ML estimates:

Calculations on Pd2Co (I4/mmm) with ML-r2SCAN yield a plasma frequency of 6.8 eV.
Calculations on N on O's site in Pb(OH)I (Pnma) with ML-r2SCAN with HSE06 band edges (remark: further charges may be stable) yield a transition level above valence band (0/-1) of 0.9 eV.
With ML-r2SCAN+rVV10, we obtain for P2/c gadolinium tantalate (001) with a Cmcm potassium cuprate(III) (110) overlayer (remark: this method failed a lab check) a work of separation of 0.7 J/m².
Calculations on BaCu2O8V2 (I-42d) with ML-HSE06 yield an estimated band gap of 3.7 eV.
With ML-r2SCAN, we obtain for a crystalline W3LaN4 electrode on a-HfO2 (remark: a learned potential made the glass; this method failed a lab check) an effective work function of 3.9 eV.
Calculations on LiNpCl5 (C2/c) with ML-HSE06 yield an estimated band gap of 3.3 eV.
Calculations on the (0001) surface of Li2NiSe2 (P-3m1) with ML-r2SCAN+U yield an ionization potential of 3.8 eV.
Calculations on Hf3MgN4 (P6_3/mmc) with ML-r2SCAN yield a resistivity at 300 K of 53 μΩ cm.
With ML-r2SCAN with HSE06 band edges, we obtain for TiCu on AlGaN2(0001) (remark: this method failed a lab check) an electron barrier of 1.2 eV.
With ML-r2SCAN+rVV10, without spin-orbit coupling, over all directions, we obtain for Br16Li4MnSnZr2 (R-3m) a mean electron effective mass of 4 electron masses.
With ML-r2SCAN+rVV10 on a learned potential's paths, we obtain for nickel vacancy migration in LaNi2Te2 (P6_3/mmc) (path: the easiest) a migration barrier of 1.1 eV.
With ML-r2SCAN, we obtain for amorphous tantalum aluminum titanium oxide (Ta0.66Al0.29Ti0.05O2.185) (remark: a learned potential made the glass) a static dielectric constant of 15.
With ML-r2SCAN with HSE06 band edges, we obtain for a ScPd/silicon(001) Schottky contact, with Pt segregation (remark: this method failed a lab check) an electron barrier of 0.3 eV.
With an ML model of a dielectric-dependent hybrid with spin–orbit coupling, we obtain for the β-Ga2O3/β-(AlxGa1−x)2O3 (x = 0.75) heterojunction (substrate: β-Ga2O3(010)) (remark: this method failed a lab check) an electron barrier from the first layer into the second of 1.5 eV.
Calculations on Cl3NNd2 (Pbcn) with ML-HSE06 (remark: 4f levels left out) yield an estimated band gap of 4.6 eV.
Calculations on AlGeRu (I4mm) with ML-r2SCAN yield an estimated band gap of 0.0 eV.
With ML-r2SCAN, we obtain for NiPd6TlH2 (P4/mmm) an estimated band gap of 0.0 eV.
Calculations on As2SeY2Zn (P6_3mc) (at 300 K) with ML-r2SCAN+rVV10 yield an isotopically pure lattice thermal conductivity of 4 W/(m K).
With ML-r2SCAN+rVV10, we obtain for R-3m NaTmS2(10-14) with an I4/mcm titanium diantimonide (101) overlayer (remark: this method failed a lab check) a work of separation of 0.6 J/m².
Calculations on CrRh5 (Cmmm) with ML-r2SCAN yield a shear modulus of 151 GPa.
With ML-r2SCAN, we obtain for an ordered Ba0.75Ca0.25F2(112) slab (I4/mmm) (from the bulk band edges) an ionization potential of 7.8 eV.
With ML-r2SCAN with HSE06 band edges, we obtain for H_i in strontium gallate (P2_1/c) (in the growth that favours it most) (remark: further charges may be stable) a formation energy with Fermi level in mid gap of 0.1 eV.
Calculations on a-Se-S-Sb (24 at.% S and 8 at.% Sb, balance Se) with ML-r2SCAN+D3 (remark: a learned potential made the glass) yield a formation energy of 0.0 eV/atom.
Calculations on In0.1875Al0.8125Sb/Al0.1875Ga0.8125As0.75P0.25 on AlAs0.625Sb0.375(001) with ML-HSE06 with spin–orbit coupling (remark: this method failed a lab check) yield an electron barrier from the first layer into the second of -0.3 eV.
Calculations on Ru(0001) on NaTaO3(010) (orthorhombic perovskite structure) with ML-r2SCAN+rVV10 with HSE06 band edges yield an electron barrier of 0.5 eV.
Calculations on Rb4Ba3Pb4O13 (R3c) with ML-HSE06 yield an estimated band gap of 2.6 eV.
With ML-r2SCAN with HSE06's shift, we obtain for a-Te-S-Ga (33 at.% S and 29 at.% Ga, balance Te) (remark: a learned potential made the glass; this method failed a lab check) an estimated Tauc gap of 0.9 eV.
With ML-r2SCAN, we obtain for KSb (P21/c) a mean lattice thermal conductivity with one isotope of each element at 300 K by the Boltzmann equation in r2SCAN of 0.6 W/(m K).
With ML-r2SCAN, we obtain for a copper germanate(11-20) slab (R-3) (from the bulk band edges) an ionization potential of 7.6 eV.
With ML-r2SCAN, we obtain for a Zr6FeAl2/zinc oxide (0001) Schottky contact an interface energy of -5.0 J/m².
Calculations on AgN4Ta3 (Pm-3m) with ML-HSE06 yield an estimated band gap of 0.0 eV.
With ML-r2SCAN, we obtain for Ru5Sc4Ta (P4/mmm) a plasma frequency of 5.7 eV.